Estimates for ideal, clean interfaces

ML-predicted r2SCAN+rVV10 gives the NbIr(101) [P4/mmm]/RbErO2(0001) [R-3m] interface (remark: this method failed a lab check: work of separation) a work of separation of 0.4 J/m2.